# Surrogate-model predictions for possibly hypothetical materials (not first-principles results)

CPt5Zn4 in #123 / ML-r2SCAN / ΔEf with SOC -0.37 eV per atom
RaZn2Y6S12 in P-6 / ML-r2SCAN / ΔEf with SOC -2.13 eV per atom